# Estimates from a network trained on simulations for possibly hypothetical materials (not simulated directly)

We ran ML-r2SCAN+rVV10 on ScCrS$_3$ (space group Pnma, #62) (remark: without LO-TO splitting) and found that its highest Γ-point phonon frequency is 385 cm-1.